Machine-learning estimates, not calculations

According to estimated r2SCAN+rVV10, CaF$_2$(111) (Fm-3m) covered by PdGa(111) (P2$_1$3) (remark: this method failed a lab check: work of separation) has a work of separation of 0.52 J/m².

According to estimated r2SCAN+rVV10, PrHg(100) (Pm-3m) covered by ThSe(100) (Fm-3m) has a work of separation of 1.38 J/m².

According to estimated r2SCAN+rVV10, C2/m Lu2Si2O7(110) on Pnma MoO3(100) has a work of separation of 0.45 J/m².

According to estimated r2SCAN+rVV10, TiO(20-1) (C2/m) covered by TiAl$_3$(001) (I4/mmm) has a work of separation of 2.55 J/m².

According to estimated r2SCAN+rVV10, ScAlN$_2$(110) (Pmc2$_1$) [wurtzite (10-10)] covered by Nb(110) (Im-3m) (remark: this method failed a lab check: work of separation) has a work of separation of 2.52 J/m².

At the estimated r2SCAN+rVV10 level, AlAsO$_4$(01-12) (P3$_1$21) covered by YAg(110) (Pm-3m) (remark: this method failed a lab check: work of separation) shows a work of separation of 2.72 J/m².

At the estimated r2SCAN+rVV10 level, Cd(0001) (P6$_3$/mmc) covered by NbAs(101) (I4$_1$md) shows a work of separation of 1.44 J/m².

According to estimated r2SCAN+rVV10, CeO$_2$(110) (Fm-3m) covered by Nb$_2$Se(100) (C2/m) (remark: this method failed a lab check: work of separation) has a work of separation of 1.96 J/m².

According to estimated r2SCAN+rVV10, Na(100) (Im-3m) covered by CoGe$_2$(111) (Cmce) has a work of separation of 1.33 J/m².

According to estimated r2SCAN+rVV10, Fm-3m Au(111) on F-43m AlP(100) (remark: this method failed a lab check: work of separation) has a work of separation of 1.8 J/m².

According to estimated r2SCAN+rVV10, YPtSb(100) (F-43m) covered by VB$_2$(10-12) (P6/mmm) (remark: this method failed a lab check: work of separation) has a work of separation of 2.57 J/m².

At the estimated r2SCAN+rVV10 level, InSe(0001) (R3m) covered by ErMg(111) (Pm-3m) (remark: this method failed a lab check: work of separation) shows a work of separation of 2.43 J/m².